Estimates for ideal, clean interfaces

{"compound": "I4/mmm SrGa4(103) on I4/mmm Sr4P2O(110)", "method": "estimated r2SCAN+rVV10", "remark": "this method failed a lab check: work of separation", "work of separation W_sep [J m⁻²]": 0.86}